Neural-network predictions for possibly hypothetical materials (not simulated directly).

magnesium barium beryllium oxide (MgBa2BeO4) [C2/c, No. 15], (111) slab, from the bulk band edges by ML-DFT (r2SCAN) => E_vac − E_VBM 3.75 eV
MnAlBS4(10-1) surface [P2_1, No. 4], from the bulk band edges by ML-hybrid DFT (HSE06) => E_vac − E_VBM 6.92 eV
LiPbI3 [R-3], (0001) surface, from the bulk band edges by ML-hybrid DFT (HSE06) => E_vac − E_VBM 6.68 eV
yttrium tungsten nitride (Y2WN4) [Pnma, No. 62], (021) slab, from the bulk band edges by ML-r2SCAN+rVV10 => E_vac − E_VBM 4.66 eV
sodium zinc oxide (Na2Zn2O3) [P4_12_12, No. 92], (302) slab, from the bulk band edges by ML-hybrid DFT (HSE06) => E_vac − E_VBM 5.24 eV
double perovskite Sr2GdTaO6(010) surface, from the bulk band edges by ML-DFT (r2SCAN) => E_vac − E_VBM 6.23 eV
Ba2OSe(010) surface [Cmc2_1, No. 36], from the bulk band edges by ML-hybrid DFT (HSE06) => E_vac − E_VBM 4.51 eV
Sr2(Te2O5)(TeO3) [P-1, No. 2], (001) slab, from the bulk band edges by ML-DFT (r2SCAN) => E_vac − E_VBM 5.56 eV
zinc palladium oxide (ZnPd2O3) [I4_1/amd, No. 141], (101) slab, from the bulk band edges by ML-DFT (r2SCAN) => E_vac − E_VBM 4.91 eV
SrHgP2O7(010) surface [P-1, No. 2], from the bulk band edges by ML-hybrid DFT (HSE06) => E_vac − E_VBM 8.00 eV
rubidium barium arsenide (RbBaAs) [Pnma, No. 62], (210) slab, from the bulk band edges by ML-hybrid DFT (HSE06) => E_vac − E_VBM 3.02 eV
europium yttrium oxide (EuYO3) [Pnma, No. 62], (100) slab, from the bulk band edges by ML-DFT (r2SCAN) => E_vac − E_VBM 5.10 eV
zinc gallium sulfide (ZnGa2S4) [I-4, No. 82], (110) slab, from the bulk band edges by ML-DFT (r2SCAN) => E_vac − E_VBM 7.15 eV
calcium copper oxide (CaCu3O4) [Cmmm, No. 65], (041) slab, from the bulk band edges by ML-hybrid DFT (HSE06) => E_vac − E_VBM 5.52 eV
PbSe2O5(010) surface [C2/c, No. 15], from the bulk band edges by ML-DFT (r2SCAN) => E_vac − E_VBM 6.39 eV
yttrium hafnium nitride (YHf3N5) [R3, No. 146], (40-41) slab, from the bulk band edges by ML-hybrid DFT (HSE06) => E_vac − E_VBM 4.43 eV
K2ZnCl4 [Pna21], (110) surface, from the bulk band edges by ML-r2SCAN+rVV10 => E_vac − E_VBM 6.92 eV
Cd3Se4O10Cl2(30-1) surface [C2/m, No. 12], from the bulk band edges by ML-hybrid DFT (HSE06) => E_vac − E_VBM 7.71 eV
Ca4Au2O7 [P21/c], (10-1) surface, from the bulk band edges by ML-hybrid DFT (HSE06) => E_vac − E_VBM 5.42 eV
Zn2GaTaN4 [Pbca], (001) surface, from the bulk band edges by ML-hybrid DFT (HSE06) => E_vac − E_VBM 6.41 eV
strontium tin telluride (SrSn4Te5) [I4/mmm, No. 139], (112) slab, from the bulk band edges by ML-r2SCAN+rVV10 => E_vac − E_VBM 3.92 eV
Ca3Ta2O8 [R-3m], (0001) surface, from the bulk band edges by ML-DFT (r2SCAN) => E_vac − E_VBM 4.93 eV
C3H8NaO6P(11-2) surface [P2_1/c, No. 14], from the bulk band edges by ML-hybrid DFT (HSE06) => E_vac − E_VBM 7.58 eV
C9H19AlN2(001) surface [Pmmn, No. 59], from the bulk band edges by ML-r2SCAN+rVV10 => E_vac − E_VBM 4.24 eV
BaSrO2 [P3121], (01-12) surface, from the bulk band edges by ML-DFT (r2SCAN) => E_vac − E_VBM 3.52 eV
potassium calcium lanthanum chloride (KCaLaCl6) [P-31c, No. 163], (10-10) slab, from the bulk band edges by ML-r2SCAN+rVV10 => E_vac − E_VBM 7.70 eV
AlSe [R-3m], (0001) surface, from the bulk band edges by ML-r2SCAN+rVV10 => E_vac − E_VBM 5.39 eV
InLaO3 [Pnma], (001) surface, from the bulk band edges by ML-DFT (r2SCAN) => E_vac − E_VBM 5.72 eV
strontium manganese sulfide (Sr2MnS3) [Immm, No. 71], (011) slab, from the bulk band edges by ML-hybrid DFT (HSE06) => E_vac − E_VBM 4.80 eV
BaZnSb2O5(001) surface [P2_1/c, No. 14], from the bulk band edges by ML-DFT (r2SCAN) => E_vac − E_VBM 5.13 eV
Ba2Ac4PdPtO10(100) surface [P4/mbm, No. 127], from the bulk band edges by ML-hybrid DFT (HSE06) => E_vac − E_VBM 3.13 eV
lithium magnesium gallium sulfide (LiMg2GaS4) [P2_1/m, No. 11], (001) slab, from the bulk band edges by ML-r2SCAN+rVV10 => E_vac − E_VBM 6.14 eV